Surrogate-model predictions

[ML-predicted r2SCAN+rVV10] SnTe(100)/ThSiO4(110): work of separation W_sep = 0.6 J/m²
[ML-predicted r2SCAN+rVV10] Pm-3m Ni3Si(111) on P6/mmm ZrB2(0001): work of separation W_sep = 5 J/m²
[ML-predicted r2SCAN+rVV10] IrO2(100)/CdP2(100) (remark: this method failed a lab check: work of separation): work of separation W_sep = 1.6 J/m²
[ML-predicted r2SCAN+rVV10] Mo3Ge(110)/BaZrO3(110) (remark: this method failed a lab check: work of separation): work of separation W_sep = 1.9 J/m²
[ML-predicted r2SCAN+rVV10] Ru(10-10)/NbSi2(0001): work of separation W_sep = 5.5 J/m²
[ML-predicted r2SCAN+rVV10] Zr(0001)/CaMg2Bi2(0001) (remark: this method failed a lab check: work of separation): work of separation W_sep = 1.7 J/m²
[ML-predicted r2SCAN+rVV10] Sc(0001) in contact with LaAlO3(11−20) (remark: this method failed a lab check: a work of adhesion's change between two substrates): work of separation W_sep = 2.5 J/m²
[ML-predicted r2SCAN+rVV10] Ru(0001) in contact with Ca-ended CaTiO3(010) (remark: this method failed a lab check: a work of adhesion's change between two substrates): work of separation W_sep = 1.1 J/m²